Rough figures, taken from calculations and perturbed at random.

What does approximate r2SCAN give for the segregation energy per defect of a Σ27(115) grain boundary in Cu with O at interstitial site 2 and substitutional S at the loose site? -0.27 eV.
For reference, the approximate r2SCAN segregation energy at the deepest site for Nb dissolved in Ni at 900 K is -0.82 eV.
Within approximate r2SCAN, the binding energy (positive if they attract) (Ga_Mg(-1) + Ti_Mg(0) → Ga_Mg–Ti_Mg(-1)) for the Ti-Ga pair (TiMg–GaMg) in periclase (magnesia) comes to 0.41 eV.
Approximate r2SCAN puts the segregation energy (from the interior of Si) for S in place of Ge or Si at the interface of Si0.5Ge0.5 on Si(111) (0.65×10¹⁴ per cm²) (remark: the alloy is an ordered stand-in) at about -0.02 eV.
Note on nitrogen substituted for germanium or silicon at the interface of Ge grown on Si(111) (1.95×10¹⁴/cm²) (remark: another sort of site lies lower): segregation energy (from the interior of Ge) with approximate r2SCAN is -0.51 eV.
Going by approximate r2SCAN, the upper bound on the migration barrier (in all three dimensions) for Hf hopping between interstitial positions in bulk 2H-molybdenum disulphide (neutral) (remark: In r2SCAN a form with the displaced host atom further from the guest, or the host further rearranged, lies up to 0.3 eV below the lowest compact form; If the spin changes on the way, to 2 unpaired electrons, the barrier in r2SCAN could be as low as 1.14 eV) should be about 2.6 eV.
The approximate HSE06 prediction for the binding energy (positive if they attract) (Fermi level at the conduction band's bottom) of the vacancy-Si pair (VO–SiHf) in polar orthorhombic hafnia (Pca2_1) is 1.59 eV.
Modelling the Sn_Si defect coordinated to 2 Ti and 4 Si at site 2 in plane 2 of Si/a-Ti0.50Si0.50 junction sample 9 with approximate r2SCAN (VASP, relaxed, spin orbit: False), one finds that the segregation energy from the bulk is 0.1 eV.
